compound, symmetry, system, theory, remark, transition level above valence band (0/-1) [eV]
ordered Hf₀.₂₅Ti₀.₇₅O₂, No. 2, magnesium on the hafnium site, ML-r²SCAN with HSE06 band edges, further charges may be stable, 0.92